Estimates from a network trained on simulations for materials that may not exist (not calculations).

ML-DFT (r2SCAN) gives TbAgIr6 (P4/mmm, No. 123) a bulk resistivity at room temperature of 40.8 μΩ·cm.

ML-DFT (r2SCAN) gives AgAs3S5 (C2/m) an electron effective mass m* of 0.31 mₑ.

ML-DFT-PBEsol predicts that Al2In7Ge (C2, No. 5) has a bulk resistivity at room temperature of 23.2 μΩ·cm.

ML-r2SCAN+rVV10 gives the CaSnO3(0001) (R-3)/GeSb2Te4(0001) (R-3m) interface, lattice match 2 (remark: this method failed a lab check) an ideal work of separation (W_sep) of 0.31 J/m².

ML-r2SCAN+rVV10 predicts that CuAlSn2P4 (I-4, No. 82) has an electron effective mass m* of 0.243 mₑ.

ML-DFT (r2SCAN) predicts that the (10-17) surface of LaRh3 (R-3m, No. 166) has an electron work function of 3.36 eV.

ML-r2SCAN with HSE06's shift gives amorphous La64Ta36 oxynitride with 43% N (remark: a learned potential made the glass; this method failed a lab check) an estimated Tauc optical gap of 3.34 eV.

ML-r2SCAN with HSE06 band edges predicts that HfC/CdS(10-10) (remark: this method failed a lab check) has a φ_Bn of 0.08 eV.